ML-DFT (r2SCAN) gives a (210)-oriented Al1 Sc2 W1 surface (space group Fm-3m, cubic) a work function Φ of 3.5 eV.
ML-DFT (r2SCAN) gives Ag1 Ni3 (space group Pm-3m, cubic) a free-carrier plasma frequency of 6.2 eV.